Predictions of a model fitted to DFT (not simulated directly).

compound, functional, remark, static dielectric constant
"a-Te-Ag-Ge (31 at.% Ag and 24 at.% Ge, balance Te)", ML-r²SCAN, a learned potential made the glass, 27.4
"a-Ge-Sb-S (21 at.% Sb and 17 at.% S, balance Ge)", ML-r²SCAN, a learned potential made the glass, 26.8
amorphous Si46Al25Mg20B9 oxide, ML-r²SCAN, a learned potential made the glass, 5.85
a-B₂₁.₆Al₂₀.₈O₄₅.₅N₁₂.₁, ML-r²SCAN, a learned potential made the glass, 6.52
amorphous Zn65Si24Sn11 oxide, ML-r²SCAN, a learned potential made the glass, 10.6
amorphous In49Te30La21 oxide, ML-r²SCAN, a learned potential made the glass, 17.7
amorphous Al82Hf18 oxynitride with 64% N, ML-r²SCAN, a learned potential made the glass, 12.4
amorphous Ge38Ga13Te49, ML-r²SCAN, a learned potential made the glass, 24.3
amorphous W79Fe21 at 2.279 g/cm³, ML-r²SCAN, a learned potential made the glass, 17.5
amorphous Zn66Ta20W14 oxide, ML-r²SCAN, a learned potential made the glass, 15.0
amorphous Si39Co30La16Al15 oxide, ML-r²SCAN, a learned potential made the glass, 10.0
"a-Ge-Se-Ga-Sb (19 at.% Se, 10 at.% Ga and 8 at.% Sb, balance Ge)", ML-r²SCAN, a learned potential made the glass, 22.5
amorphous aluminum lutetium hafnium scandium oxide (Al₀.₅₆Lu₀.₂₁Hf₀.₁₇Sc₀.₀₆O₁.₅₈₅), ML-r²SCAN, a learned potential made the glass, 12.2
amorphous Ba68Si32 oxynitride with 30% N, ML-r²SCAN, a learned potential made the glass, 16.2
"a-As-Se-Ge-In (33 at.% Se, 10 at.% Ge and 8 at.% In, balance As)", ML-r²SCAN, a learned potential made the glass, 15.2
a-Si₂₄.₆Zr₁₁.₇B₄O₂₂.₁N₃₇.₆, ML-r²SCAN, a learned potential made the glass, 12.0